Ru7BeGe in Cm
functional: ML-DFT (r2SCAN)
heat of formation: 0.0 eV atom⁻¹